## monoclinic Ca₂BiInO₆ (P2₁/c)
ML-DFT-r2SCAN results
hole Frohlich coupling: 4.3

## monoclinic Pt₄ZnGa₂ (Pm)
ML-DFT-r2SCAN results
mean interband ε2 from 800 to 2500 nm: 28.5